Note: every value here is a machine-learned estimate of the named method's result; none was calculated or measured. Some random noise has been added.

ML-estimated r2SCAN meta-GGA predicts the interface segregation energy (lowest-energy interface site minus semiconductor bulk site) for Ir on Ge(001) with a single boron interstitial at the interface (remark: an idealized interface) to be about -2.8 eV.
The best-site segregation energy (interface minus semiconductor interior) for a single nitrogen atom replacing Si at the interface of Si(001) with an overlayer of BaGe₆ (remark: an idealized interface), according to ML-estimated r2SCAN meta-GGA, is -2.1 eV.
The ML-estimated r2SCAN meta-GGA result for the relaxed separation energy per unit area of In(101) bonded to Al-terminated V₂AlC(0001) (211 MAX type) with 3.1 atoms of sulfur per square nanometre in between (remark: not checked against measurements) is 0.4 J/m2.
For a system consisting of Ru(0001) in contact with O-terminated PdCoO₂(0001) (delafossite type) across an interface containing 1/4 ML of boron (remark: not checked against measurements), the ML-estimated r2SCAN meta-GGA relaxed film-substrate work of separation is about 2.7 J/m2.
According to ML-estimated HSE06 hybrid DFT, the association energy (energy released on pairing, with all species neutral) for nitrogen substituting for S next to substitutional selenium on the S site in ML WS₂ equals 1.1 eV.
With ML-estimated HSE06 hybrid DFT, the pair binding energy for neutral defects (positive = bound) for Bi on Ga's site next to interstitial H in zinc-blende GaSb (F-43m) is about 0.59 eV.
With the ML-estimated HSE06 hybrid DFT functional, the binding energy (positive if they attract) (between neutral defects) for Ca on Si's site next to Nb on Si's site in diamond cubic Si (Fd-3m) works out to about 3.8 eV.
In ML-estimated HSE06 hybrid DFT, the trapping energy (energy released when the neutral cluster binds one more neutral interstitial) associated with the defect in diamond cubic Si (Fd-3m) made by adding an interstitial copper atom to a dopant-vacancy complex of composition Se2V is about 2.54 eV.
What does ML-estimated HSE06 hybrid DFT give for the binding energy for neutral pair from neutral constituents (isolated defects minus complex) of Bi on O's site next to C on O's site in Cu2O (Pn-3m)? 0.6 eV.
